At the ML-r2SCAN+rVV10 level, CaHg6Zn [I-42m] shows a volumetric mass density of 11.4 g cm⁻³.